Estimates from a network trained on simulations for real and hypothetical materials (not first-principles results).

Q: What does ML-r²SCAN+rVV10 give for 1L-MoSi2N4 supported on copper(100)?
A: The work of separation without relaxation is 0.50 J m⁻².

Q: What does ML-r²SCAN+rVV10 give for monolayer MoSSe (S side down) on Ta2Se?
A: The work of separation without relaxation is 0.37 J m⁻².

Q: What does ML-r²SCAN+rVV10 give for 1L-WSi2N4 supported on rhenium(10-10)?
A: The work of separation without relaxation is 0.52 J m⁻².

Task: estimate the ML-r²SCAN+rVV10 result for 1L-SnS2 supported on tin(101).
Answer: work of separation without relaxation 0.53 J m⁻²

Q: What does ML-r²SCAN+rVV10 give for 1L-MoSe2 supported on purple plague (111)?
A: The work of separation without relaxation is 0.61 J m⁻².

Q: What does ML-r²SCAN+rVV10 give for 1L-ZrS3 supported on tungsten(110)?
A: The work of separation without relaxation is 4.91 J m⁻².

Task: estimate the ML-r²SCAN+rVV10 result for 1L-α-In2Se3 (tetrahedral indium down) supported on nickel(100).
Answer: work of separation without relaxation 3.63 J m⁻²

Q: What does ML-r²SCAN+rVV10 give for monolayer phosphorene on RhTe2?
A: The work of separation without relaxation is 0.34 J m⁻².

Task: estimate the ML-r²SCAN+rVV10 result for 1L-Bi2Se3 supported on copper(111).
Answer: work of separation without relaxation 1.09 J m⁻²

Q: What does ML-r²SCAN+rVV10 give for 1L-PdSe2 supported on ruthenium aluminide (110)?
A: The work of separation without relaxation is 3.59 J m⁻².

Q: What does ML-r²SCAN+rVV10 give for 1L-WSi2N4 supported on molybdenum(100)?
A: The work of separation without relaxation is 1.01 J m⁻².

Task: estimate the ML-r²SCAN+rVV10 result for 1L-MoSSe (S side down) supported on HfSiS.
Answer: work of separation without relaxation 0.30 J m⁻²

Task: estimate the ML-r²SCAN+rVV10 result for 1L-α-In2Se3 (tetrahedral indium down) supported on lead(111).
Answer: work of separation without relaxation 0.33 J m⁻²

Task: estimate the ML-r²SCAN+rVV10 result for 1L-phosphorene supported on aluminum(111).
Answer: work of separation without relaxation 0.70 J m⁻²

Q: What does ML-r²SCAN+rVV10 give for 1L-PtTe2 supported on osmium(0001)?
A: The work of separation without relaxation is 1.83 J m⁻².

Q: What does ML-r²SCAN+rVV10 give for monolayer PtS2 on Sc(0001)?
A: The work of separation without relaxation is 5.45 J m⁻².

Q: What does ML-r²SCAN+rVV10 give for monolayer MoSe2 on VTe2?
A: The work of separation without relaxation is 0.30 J m⁻².

Q: What does ML-r²SCAN+rVV10 give for 1L-GaS supported on gallium(010)?
A: The work of separation without relaxation is 0.23 J m⁻².

Q: What does ML-r²SCAN+rVV10 give for 1L-Sb2Te3 supported on PtTe?
A: The work of separation without relaxation is 0.34 J m⁻².

Q: What does ML-r²SCAN+rVV10 give for 1L-TiS3 supported on Ti3C2Cl2?
A: The work of separation without relaxation is 0.28 J m⁻².

Task: estimate the ML-r²SCAN+rVV10 result for 1L-α-In2Se3 (octahedral indium down) supported on nickel disilicide (110).
Answer: work of separation without relaxation 0.71 J m⁻²

Q: What does ML-r²SCAN+rVV10 give for 1L-PbI2 supported on lead(111)?
A: The work of separation without relaxation is 0.25 J m⁻².

Q: What does ML-r²SCAN+rVV10 give for 1L-PdSe2 supported on platinum(111)?
A: The work of separation without relaxation is 1.78 J m⁻².

Task: estimate the ML-r²SCAN+rVV10 result for 1L-GeSe supported on palladium(111).
Answer: work of separation without relaxation 2.26 J m⁻²